tetragonal SnF₄ (001) on top of hexagonal Ta₃AlC₂ (0001) by ML-r²SCAN+rVV10 (remark: this method failed a lab check) -> work of separation W_sep 2.8 J/m^2
rhombohedral CuRhO₂ (101̄4) on top of B1 MgO (100) by ML-r²SCAN+rVV10 (remark: this method failed a lab check) -> work of separation W_sep 1.5 J/m^2
trigonal SnSe₂ (0001) on top of chalcopyrite CuAlTe₂ (110) by ML-r²SCAN+rVV10 (remark: this method failed a lab check) -> work of separation W_sep 0.2 J/m^2
Cmcm CaAg(010) on F-43m ZnS(110), fit 2 by ML-r²SCAN+rVV10 (remark: this method failed a lab check) -> work of separation W_sep 1.2 J/m^2